Approximate values from a learned model for materials that may not exist (not simulated directly)

Cd (0001) deposited on SrF2 (111) (fluorite structure)
functional: ML-r2SCAN+rVV10
remark: this method failed a lab check
work of separation: 0.4 J/m²